Surrogate-model predictions

1. CuPd (110)/TaN-terminated tungsten carbide-type TaN (10−11) interface: surrogate r2SCAN+rVV10 (remark: this method has passed no lab check, and failed one on pairs that react) work of separation 3.14 J m-2
2. C15 YPt2 (111)/cubic InSb (111)A interface: surrogate r2SCAN+rVV10 (remark: this method failed a lab check: work of separation) work of separation 2.18 J m-2